# Estimates from a network trained on simulations for known or invented materials (not simulated directly)

Formula, Space group, Functional, First (lowest) plasmon energy [eV]
LiMnSi5Pd3, P-1, ML-r2SCAN meta-GGA, 18.7
In3SrBa2, Cmmm, ML-r2SCAN meta-GGA, 9.2
PdIr3Ca2Sr4, P4/mmm, ML-r2SCAN meta-GGA, 8.0
AgNiCa6, R-3m, ML-r2SCAN meta-GGA, 7.7
PtNi6Co2, C2/m, ML-r2SCAN meta-GGA, 13.8
Pd2AlSb, P4/mmm, ML-r2SCAN meta-GGA, 15.5
CuPb8, I4/mmm, ML-r2SCAN meta-GGA, 11.8
GaNi4La2As3, P-4m2, ML-r2SCAN meta-GGA, 15.2
ZnIr2Ge3, P4/mmm, ML-r2SCAN meta-GGA, 19.1
DyHoB4Rh3Au3, P6/mmm, ML-r2SCAN meta-GGA, 14.2
Sc2Ta5In5W, Cmm2, ML-r2SCAN meta-GGA, 15.6
Nb3CaHg4O12, Im-3m, ML-r2SCAN meta-GGA, 1.4